ML estimates for materials that may not exist:

When C$_4$H$_9$CdCl$_3$N$_2$O in P2$_1$/c is calculated with ML-HSE06 with spin-orbit coupling, the predicted E$_g$ is 5.49 eV.

We ran ML-DFT-HSE06 on Li$_2$MgCl$_4$ in Fd$\bar{3}$m and found that its predicted E$_g$ is 6.96 eV.

We ran ML-G0W0 with spin-orbit coupling on NaDyO2 in R-3m (remark: 4f levels left out) and found that its predicted E$_g$ is 6.74 eV.

When CsNaMg$_4$TiCl$_{14}$ in C2/m is calculated with ML-DFT-HSE06, the predicted E$_g$ is 3.41 eV.